orthorhombic La-4310 (Cmce)
functional: ML-r²SCAN+U
Im ε_inter at ħω = 1.25 eV: 4.74